Ge21Te55Y24 glass was studied in ML-r²SCAN+D3 (remark: a learned potential made the glass), where its predicted gap without tail states equals 1.50 eV.
a F-43m InP (110)/Imm2 SrSi6N8 (100) stack was studied in ML-r²SCAN+rVV10 (remark: this method failed a lab check), where its interface separation energy equals 1.44 J m⁻².
Within ML-r2SCAN meta-GGA, a film of Y3Si5 on ZnS (001) is found to have an interfacial energy of -0.59 J m⁻².
A H interstitial (H_i) in SnCdCu2TeSe3 (space group Cm) was studied in ML-HSE06 hybrid DFT (remark: further charges may be stable), where its donor level (+/0) above Ev equals 0.60 eV.
Within ML-r²SCAN+rVV10, 61.1TiO2–16.8La2O3–19.2SiO2–3Al2O3 glass (mol%) (remark: a learned potential made the glass) is found to have a Young's modulus of elasticity of 97 GPa.
Within ML-r2SCAN meta-GGA, Mo5C12 (space group R-3m) is found to have a room-temperature resistivity of 15.2 μΩ-cm.
Hf7MgCo16B8Ru8 (space group P1) was studied in ML-r2SCAN meta-GGA, where its G equals 122 GPa.
A dilute Rh solute in V (space group Im-3m) was studied in ML-r2SCAN meta-GGA, where its solution energy relative to the elemental solute equals -1.70 eV.
Within ML-r²SCAN+rVV10 with HSE06 band edges, the Fm-3m ErAs (100)/Fm-3m CaF2 (111) interface (remark: this method failed a lab check; 4f levels left out) is found to have a ΦBn of 2.71 eV.
Within ML-r2SCAN meta-GGA, Ta4Ca2BaO12F2 (space group C2) is found to have a G of 71 GPa.
Within ML-r²SCAN+rVV10, BAsS4 (space group P21/c) is found to have an average electron effective mass of 1.24 m_0.
Within ML-r2SCAN meta-GGA, Sn25Ge16Se59 glass (remark: a learned potential made the glass) is found to have a low-frequency dielectric constant of 21.2.
74.2SiO2–11.3B2O3–10.7Al2O3–3.8P2O5 glass (mol%) was studied in ML-r²SCAN+rVV10 (remark: a learned potential made the glass), where its Young's modulus of elasticity equals 60 GPa.
CoCa2Si2O7 (space group P-42_1m) was studied in ML-r²SCAN+U, where its G equals 36.9 GPa.
The (10-1) surface of Tl2SbSc5Te10 (space group C2/m) was studied in ML-r2SCAN meta-GGA, where its surface energy per unit area equals 0.23 J m⁻².
The (110) face of Tl12Sb (space group Im-3) was studied in ML-RPBE, where its adsorption energy of atomic nitrogen at the GGA-RPBE level equals 1.78 eV.